Surrogate-model predictions

Compound	Space group	System	Theory	Result
C	Fd-3m	interstitial N next to interstitial vanadium (V, which isn't a vacancy)	ML-estimated HSE06	E_bind (Nᵢ⁰ + vanadiumᵢ⁺¹ -> (Nᵢ–vanadiumᵢ)⁺¹, energy cost of separating the pair) 4.08 eV
α-Al2O3	-	1NN complex of one Mg atom in place of a host Al atom with In on the Al sublattice	ML-predicted HSE06	binding energy (positive if they attract) (In_Al(0) + Mg_Al(+1) → In_Al–Mg_Al(+1)) 0.18 eV
rhombohedral LaAlO3	-	Ti substituting for Al in the first coordination shell of C substituting for O	ML-HSE06	E_B (neutral) 1.83 eV
zinc-blende ZnS	-	Se substituting S and migrating via a S vacancy [-2]	estimated r2SCAN	diffusion barrier 2.92 eV